formula, symmetry, case, method, remark, result
"melt-quenched amorphous Ge-Te-As (37 at.% Te and 6 at.% As, balance Ge)", -, -, an ML model of a learned potential, -, density 5.23 g/cm³
rhombohedral InF3, R-3c, In-site Mg (Mg(In)), ML-HSE, further charges may be stable, transition level above valence band (+1/0) 0.69 eV
film of Pb(001) on TaN-terminated ε-Fe2N-type Ta2N(10−11), -, -, ML-r2SCAN+rVV10, this method failed a lab check, work of separation 1.33 J/m²
Be2SiO4, I-42d, -, "ML-r2SCAN, quasi-harmonic to first order", -, mean linear thermal expansion at 300 K by r2SCAN 3.7 10⁻⁶/K
orthorhombic Mg4Al, Immm, (110) slab, ML-r²SCAN, -, work function 3.71 eV
Au8GeSe6, Pmn21, -, ML-r²SCAN, -, electronic permittivity by r2SCAN 10.2
YGe3(010) (Cmcm)/SrMg2N2(0001) (P-3m1) interface, -, -, ML-r2SCAN+rVV10 with HSE06 band edges, this method failed a lab check, electron barrier 1.44 eV
bilayer CuCN2H3, -, -, ML-r2SCAN+rVV10, this method failed a lab check, work of separation 0.352 J/m²